All results below come from a machine-learned surrogate that estimates what the named method would give; none is a calculation or measurement. Some random noise has been added.

Within the surrogate HSE06 hybrid DFT approximation, the binding energy of the complex (energy released on pairing) for neutral pair from neutral constituents for the O(Si)-Zr(Ge) complex in zincblende Si0.5Ge0.5 (an ordered alloy) takes the value 3.2 eV.
Surrogate HSE06 hybrid DFT predicts the binding energy (positive if they attract) (between neutral defects) for the Ru-Ti pair (Ru_Si–Ti_i) in diamond cubic Si to be 2.12 eV.
The surrogate HSE06 hybrid DFT prediction for the binding energy (positive if they attract) (between neutral defects) of Pd$_\text{Ge}$-Sb$_\text{Ge}$ in α-Ge is 1.4 eV.
For the total binding energy (fully separated minus clustered, neutral charge states throughout) of a vacant site bordered by one Bi and three Be in substitutional positions in diamond-cubic Ge (Fd-3m), surrogate HSE06 hybrid DFT yields 3.8 eV.
In this work, the binding energy (positive if they attract) (between neutral defects) for Ni at the Si position complexed with B at the Ge position in zinc-blende Si₀.₅Ge₀.₅ (F4̄3m, ordered alloy structure) at the surrogate HSE06 hybrid DFT level is about 0.0 eV.
If you need the trap binding energy (last interstitial only, all species neutral, positive if trapped) for the Se4V complex in Si with the N interstitial attached, surrogate HSE06 hybrid DFT gives 0.4 eV.
With exchange and correlation described by surrogate HSE06 hybrid DFT, the Eb (energy released on pairing) for neutral pair from neutral constituents for the copper-manganese pair (Cu(i)–Mn(i)) in zinc-blende SiGe (#216, modeled as an ordered alloy) is 0.57 eV.
The table lists the surrogate HSE06 hybrid DFT interstitial-to-cluster binding energy for the Li_i defect bound to a vacancy with two Se on neighbouring lattice sites in α-Ge (remark: all defects neutral) as 2.23 eV.
The interstitial trapping energy (energy before capture minus energy after, neutral charge states throughout) for the Li interstitial attached to a complex of one vacancy and two Sb on adjoining lattice sites in Si, according to surrogate HSE06 hybrid DFT, is about 1.6 eV.
The surrogate HSE06 hybrid DFT value of the binding energy (positive if they attract) (between neutral defects) for tungsten replacing germanium next to sulfur replacing silicon (W_Ge–S_Si) in zinc-blende SiGe (ordered alloy) is 1.9 eV.
With the surrogate HSE06 hybrid DFT functional, the binding energy (positive if they attract) (between neutral defects) for a Br–As defect pair (Br_Ge–As_Ge) in α-Ge works out to 1.2 eV.
If you need the binding energy for neutral pair from neutral constituents (positive if bound) for Nb on Si's site next to interstitial Hf in diamond cubic Si (Fd-3m), surrogate HSE06 hybrid DFT gives 1.7 eV.
Surrogate HSE06 hybrid DFT predicts the binding energy of the complex (neutral defects, positive if bound) for a complex of a substitutional oxygen atom and a substitutional tantalum atom in Si to be about 2.91 eV.
Question: For Zr at an interstitial site bound to the vacancy-dopant cluster In4V in elemental silicon-I (remark: all defects neutral), what is the stepwise interstitial binding energy in surrogate HSE06 hybrid DFT? Answer: 0.8 eV.
Going by surrogate HSE06 hybrid DFT, the complex binding energy (neutral defects, isolated defects minus complex) for the complex formed by substitutional platinum on the germanium site and ruthenium in an interstitial position (Pt$_{Ge}$–Ru$_{i}$) in zinc blende SiGe (ordered alloy phase) should be 1.5 eV.
As for an interstitial B atom trapped by the vacancy-dopant cluster Sn2V in diamond-cubic germanium (Fd-3m) (remark: all defects neutral), the binding energy of the added interstitial with surrogate HSE06 hybrid DFT comes out at 5.05 eV.
